Machine-learning estimates, not calculations

Fm-3m NbN(100) on Fm-3m ThN(100) | surrogate r2SCAN+rVV10 | work of separation W_sep 2.44 J/m2
HoRh(110)/rhombohedral BaTiO3(11-20) junction | surrogate r2SCAN+rVV10 (remark: this method failed a lab check: work of separation) | work of separation W_sep 1.97 J/m2
PtCoO2(0001)/BiOI(001) junction | surrogate r2SCAN+rVV10 (remark: this method failed a lab check: work of separation) | work of separation W_sep 1.3 J/m2
Sr3SnO(110)/ScNbO4(010) junction | surrogate r2SCAN+rVV10 (remark: this method failed a lab check: work of separation) | work of separation W_sep 0.96 J/m2